Predictions of a model fitted to DFT for real and hypothetical materials (not first-principles results):

Within ML-r²SCAN+rVV10, Ca2 N5 O11 Rh1 Tb1 [I4/mmm] is found to have a valence-band separation E_v1 − E_v2 of 0.296 eV.